Estimated by a model fitted to DFT

At the ML-predicted HSE06 level, Zn at a site normally held by Sn with Mg substituting for Sn as its nearest neighbour in rutile SnO2 (P42/mnm) shows a binding energy for E_F pinned at the valence band's top of 0.89 eV. At the estimated HSE06 level, substitutional Be on the Si sublattice paired with C replacing an O atom in α-quartz SiO2 shows a binding energy (positive if they attract) (Be_Si(-1) + C_O(+2) → Be_Si–C_O(+1)) of 6.59 eV.